1. bilayer RhNiTe4: ML-r2SCAN+rVV10 (remark: this method failed a lab check) separation energy per unit area 0.743 J m⁻²
2. WB(001) grown on ZnTe(100): ML-r2SCAN+rVV10 (remark: this method failed a lab check) work of separation per unit area 1.29 J m⁻²
3. La2Pt3Ag in P63/mmc: ML-DFT (r2SCAN) formation energy -0.97 eV/atom
4. LuPd(100) grown on SrRuO3(010): ML-r2SCAN+rVV10 (remark: this method failed a lab check) work of separation per unit area 5.89 J m⁻²
5. Zr3Pd2Cu in P4mm: ML-DFT (r2SCAN) plasma frequency 3.86 eV
6. Zn4IrCu in I422: ML-PBEsol + spin-orbit coupling room-temperature resistivity 19.1 uOhm cm
7. O3Bi in Pmma, (100)-oriented surface: ML-RPBE RPBE-calculated oxygen adsorption energy ΔE_O* 3.03 eV
8. W–GaN(000-1) interface: ML-r2SCAN with HSE06 band edges (remark: this method failed a lab check) barrier height Φ_Bn 1.06 eV
9. NbPd3–CdTe(110) interface: ML-DFT (r2SCAN) specific interface energy γ_i 0.68 J m⁻²
10. largely disordered OsLu on amorphous ZrO2: ML-DFT (r2SCAN) (remark: a learned potential made the glass) work of separation W_sep without relaxation 4.92 J m⁻²
11. Bi6SiTe5 in P-3m1, (01-14)-oriented surface: ML-DFT (r2SCAN) energy of hydrogen adsorption with the regularized-restored SCAN (r²SCAN) functional -0.08 eV
12. Gd2Bi4Te3Pb2O17 in Cmcm, Nb substitutional on Pb (Nb_Pb): ML-r2SCAN with HSE06 band edges (remark: further charges may be stable) (0/+) level relative to the valence band maximum 2.62 eV
13. a-Mg0.82Ga0.13Ti0.05O1.12: ML-r2SCAN with HSE06's shift (remark: a learned potential made the glass; this method failed a lab check) estimated Tauc optical gap 4.17 eV
14. crystalline W3Pt in contact with amorphous Al2O3, with 2 O/nm² at the interface: ML-DFT (r2SCAN) (remark: a learned potential made the glass) work of separation W_sep without relaxation 2.35 J m⁻²
15. ReSbO6 in R-3: ML-DFT (r2SCAN) estimated energy gap 2.03 eV
16. crystalline TaVN2 in contact with amorphous Al2O3: ML-DFT (r2SCAN) (remark: a learned potential made the glass; this method failed a lab check) Φ_m,eff 3.42 eV